Output of a DFT surrogate for materials that may not exist (not first-principles results).

When the β-Al₁.₂₅In₀.₅Ga₀.₂₅O₃–β-Ga₁.₇₅In₀.₂₅O₃ heterointerface (substrate: β-AlGaO₃(2̄01)) is calculated with an ML model of a dielectric-dependent hybrid + spin-orbit coupling (remark: this method failed a lab check), the electron barrier from the first layer into the second is -0.63 eV.
We ran an ML model of a dielectric-dependent hybrid + spin-orbit coupling on the β-In₀.₅Al₁.₅O₃–β-AlGa₀.₅In₀.₅O₃ heterointerface (substrate: β-AlGaO₃(010)) (remark: this method failed a lab check) and found that its electron barrier from the first layer into the second is -0.85 eV.
When the PbTi₀.₇₅Hf₀.₂₅O₃–Pb₀.₅Ba₀.₅TiO₃ heterointerface (substrate: K₀.₅Ag₀.₅TaO₃(001)) is calculated with an ML model of a dielectric-dependent hybrid + spin-orbit coupling (remark: this method failed a lab check), the electron barrier from the first layer into the second is -0.02 eV.
We ran an ML model of a dielectric-dependent hybrid + spin-orbit coupling on the Bi₀.₅Y₀.₅ScO₃–CaSnO₃ heterointerface (substrate: SrTiO₃(001)) (remark: this method failed a lab check) and found that its electron barrier from the first layer into the second is -0.86 eV.
When the AgTaO₃–Ba₀.₅Sr₀.₅Sn₀.₇₅Ge₀.₂₅O₃ heterointerface (substrate: SrHf₀.₂₅Sn₀.₇₅O₃(001)) is calculated with an ML model of a dielectric-dependent hybrid + spin-orbit coupling (remark: this method failed a lab check), the electron barrier from the first layer into the second is -0.93 eV.
We ran an ML model of a dielectric-dependent hybrid + spin-orbit coupling on PbSn0.25Ti0.75O3/NaTaO3 on CaZr0.75Hf0.25O3(001) (remark: this method failed a lab check) and found that its electron barrier from the first layer into the second is 0.57 eV.
When the Ag₀.₅K₀.₅NbO₃–Ca₀.₅Sr₀.₅ZrO₃ heterointerface (substrate: SrTiO₃(001)) is calculated with an ML model of a dielectric-dependent hybrid + spin-orbit coupling (remark: this method failed a lab check), the electron barrier from the first layer into the second is 2.57 eV.
We ran an ML model of a dielectric-dependent hybrid + spin-orbit coupling on the PbHfO₃–SrSnO₃ heterointerface (substrate: BaSn₀.₂₅Ti₀.₇₅O₃(001)) (remark: this method failed a lab check) and found that its electron barrier from the first layer into the second is -0.26 eV.